ML estimates for materials that may not exist (not simulated directly).

Crystal, Symmetry, Case, Method, Remark, Result
Bi₃TeS₆, #11, -, ML-r2SCAN, -, shear modulus G 11.2 GPa
NiCoGe, #129, -, ML-r2SCAN, -, Drude plasma energy ħΩ_p 3.55 eV
Rb₂Ni(SO₄)₂·6H₂O Tutton salt, -, -, ML-r2SCAN+U, -, effective mass (holes) 14.9 m0
Si₂Te₃, #148, "N_Te center, in the growth that favours it most", ML-r2SCAN+rVV10 with HSE06 band edges, further charges may be stable, E_form (E_F at midgap) 2.51 eV